Neural-network predictions for possibly hypothetical materials (not first-principles results).

Calculations on ZrTeO<sub>4</sub> [P2<sub>1</sub>/c, no. 14] with ML-r2SCAN yield an electronic permittivity of 4.73.